Within ML-DFT-r2SCAN, PtPd3MgB [Cmce] is found to have a real part of the dielectric function at 633 nm of -5.9.